Task: estimate the ML-r2SCAN+rVV10 result for C12H13N3O6 in #4.
Answer: predicted E_gap 2.5 eV

Q: What does ML-r²SCAN give for Sn3CuLaSr in #69?
A: The predicted E_gap is 0.0 eV.

Q: What does ML-r²SCAN give for Cu2EuSrS2F2 in #99?
A: The predicted E_gap is 0.5 eV.

Q: What does ML-r²SCAN give for ZnTi3TaZrSi2 in #174?
A: The predicted E_gap is 0.0 eV.

Task: estimate the ML-r²SCAN result for ordered Hf2.4Zr1.6Zn3Re in #2.
Answer: predicted E_gap 0.0 eV

Q: What does ML-r²SCAN give for Ga9Ru5Y2 in #139?
A: The predicted E_gap is 0.0 eV.

Task: estimate the ML-r²SCAN result for PdMg11Y in #12.
Answer: predicted E_gap 0.0 eV

Task: estimate the ML-r2SCAN+rVV10 result for La2HfO4 in Pbam.
Answer: predicted E_gap 0.0 eV